Properties predicted by machine learning for materials that may not exist (not first-principles results).

Calculations on amorphous Ba19.2B12.6Si8.4Zr1.7O58.2 with ML-r2SCAN+rVV10 (remark: a learned potential made the glass) yield a mass density (ρ) of 4.28 g/cm3.
With ML-r2SCAN+rVV10, we obtain for amorphous Si18B8.3In7.6Zr2.2O64 (remark: a learned potential made the glass) a mass density (ρ) of 3.27 g/cm3.
Calculations on amorphous Sn16.8Al14.7Ge4.3O64.2 with ML-r2SCAN+rVV10 (remark: a learned potential made the glass) yield a mass density (ρ) of 5.24 g/cm3.
Calculations on amorphous In14.7Sn10.7Ti10.4O64.2 with ML-r2SCAN+rVV10 (remark: a learned potential made the glass) yield a mass density (ρ) of 6.04 g/cm3.
With ML-r2SCAN+rVV10, we obtain for amorphous La17.9Lu10.3Zr9.9O62 (remark: a learned potential made the glass) a mass density (ρ) of 6.76 g/cm3.
Calculations on amorphous BaK (atomic ratio Ba:K = 64:36) with ML-r2SCAN (remark: a learned potential made the glass) yield a mass density (ρ) of 3.94 g/cm3.
With ML-r2SCAN, we obtain for amorphous HfWTaSi (atomic ratio Hf:W:Ta:Si = 58:32:4:6) (remark: a learned potential made the glass) a mass density (ρ) of 14.81 g/cm3.
With ML-r2SCAN+rVV10, we obtain for amorphous BiSiSe (atomic ratio Bi:Si:Se = 59:17:24) (remark: a learned potential made the glass) a mass density (ρ) of 6.38 g/cm3.